{"compound": "ordered Mg0.5Zn0.4375Cd0.0625Te0.5Se0.5", "space_group": "No. 160", "system": "Te monovacancy", "method": "ML-DD-RSH-CAM", "remark": "further charges may be stable", "transition level above valence band (0/-1) [eV]": 2.42}
{"compound": "Ca2MgCu6O9", "space_group": "Pmmn", "method": "ML-r2SCAN", "remark": "without LO-TO splitting", "highest zone-center phonon frequency [cm-1]": 657}
{"compound": "Sc3B2N4", "space_group": "No. 71", "system": "neutral B monovacancy, under boron-rich conditions", "method": "ML-r2SCAN", "formation energy [eV]": 2.46}
{"compound": "Fm-3m SrCl2 (111) grown on I-42m Zr3GeO8 (101)", "method": "ML-r2SCAN+rVV10 with HSE06 band edges", "valence offset (film less substrate) [eV]": -0.09}
{"compound": "magnesium aluminum selenide Mg3Al14Se24", "space_group": "No. 8", "system": "Lu incorporated on the Mg sublattice", "method": "ML-HSE06", "remark": "further charges may be stable", "transition level above valence band (0/-1) [eV]": 2.36}
{"compound": "GaAs1−xPx (x = 0.0625)/MgS interface (substrate: Si0.75Ge0.25(001))", "method": "ML-HSE06 with spin–orbit coupling", "remark": "this method failed a lab check", "electron barrier from the first layer into the second [eV]": 0.35}
{"compound": "AlxGa1−xAs (x = 0.375)/Si1−xGex (x = 0.28125) interface (substrate: ZnSe0.75Te0.25(110))", "method": "ML-HSE06 with spin–orbit coupling", "remark": "this method failed a lab check", "hole barrier from the first layer into the second [eV]": -0.33}
{"compound": "ZnxCd1−xSe (x = 0.4375)/InP interface (substrate: GaSb(001))", "method": "ML-HSE06 with spin–orbit coupling", "remark": "this method failed a lab check", "hole barrier from the first layer into the second [eV]": -0.40}
{"compound": "Pb16SbTe7S16", "space_group": "No. 35", "method": "ML-HSEsol", "estimated band gap [eV]": 0.21}
{"compound": "crystalline TaWN2 on amorphous Al2O3 with 4.5 O/nm² between them", "method": "ML-r2SCAN", "remark": "a learned potential made the glass; this method failed a lab check", "effective work function [eV]": 4.85}
{"compound": "monolayer WSi2N4 on NbS2", "method": "ML-r2SCAN+rVV10", "unrelaxed work of separation [J/m²]": 0.33}
{"compound": "zirconium titanium selenide ZrTiSe3", "space_group": "No. 12", "method": "ML-r2SCAN", "formation energy [eV/atom]": -1.45}